Properties predicted by machine learning for materials that may not exist (not simulated directly):

Calculations on a dilute Ge solute in Re in P63/mmc with ML-DFT-r2SCAN yield a solution enthalpy referenced to the pure solute element of 0.6 eV. With ML-DFT-r2SCAN, we obtain for Ac12Pt23CrTe12 in R3 a shear modulus G of 27 GPa. With ML-r²SCAN+rVV10 with HSE06 band edges, we obtain for the HfSe2 (0001) (P-3m1)/SiSe2 (010) (Ibam) interface a valence band discontinuity ΔE_v (positive if higher in HfSe2) of 0.5 eV. Calculations on Zn5Rh6Si in Immm with ML-DFT-r2SCAN yield a shear modulus G of 91 GPa. Calculations on C14H8Cl2CuO4 in P-1 (temperature: 300) with ML-DFT-r2SCAN yield an isotope-pure κ_ph at room temperature, averaged over directions (BTE, r2SCAN) of 1.7 W/m-K. Calculations on the Si0.59375Ge0.40625–Si0.5Ge0.5 heterointerface on a (001) GaAs substrate with ML-HSE06 + SOC (remark: this method failed a lab check) yield a conduction band discontinuity ΔE_c (positive if higher in Si0.5Ge0.5) of 0.1 eV. With ML-r²SCAN+rVV10, we obtain for a neutral vacancy on the P sublattice in Ni2Zr9P4 in P3m1 (P-rich conditions) a formation energy of 4.7 eV. Calculations on AlGaZr in Pnma with ML-DFT-r2SCAN yield a bulk modulus K of 119 GPa. With ML-DFT-r2SCAN, we obtain for the (11-20) surface of La3AlCrS7 in P63 (from the bulk band edges) an ionization energy of 3.0 eV. With ML-DFT-r2SCAN, we obtain for the (170) surface of Nb4GaC2 in Cmcm an electron work function of 3.8 eV. Calculations on a two-layer Sb2S3 slab with ML-r²SCAN+rVV10 (remark: this method failed a lab check) yield a W_sep of 0.29 J/m^2. With ML-HSE06 + SOC, we obtain for the In0.25Al0.25Ga0.5As–Al0.5Ga0.5As0.625Sb0.375 heterointerface on a (001) GaAs substrate (remark: this method failed a lab check) a conduction band discontinuity ΔE_c (positive if higher in Al0.5Ga0.5As0.625Sb0.375) of 0.3 eV.